Q: What does ML-r²SCAN give for Sr5Cu3 [I4/mcm]?
A: The B_0 is 22.6 GPa.

Task: estimate the ML-r²SCAN+rVV10 result for B19H16Br4S [Cc].
Answer: effective mass of holes 11.7 m0

Task: estimate the ML-r²SCAN+rVV10 with HSE06 band edges result for monolayer GeS on Cr(100) (remark: this method failed a lab check).
Answer: n-type SBH 1.08 eV

Q: What does ML-r²SCAN+U give for Rb2CrCl5·H2O [Pnma]?
A: The effective mass of holes is 7.9 m0.